Estimates from a network trained on simulations for known or invented materials (not simulated directly)

[an ML model of the study of adsorption in HSE06 (starting from r2SCAN's structures)] Na2HgGeTeS3 (010) (Cm, monoclinic): DFT-HSE06 adsorption energy of atomic sulfur = 0.34 eV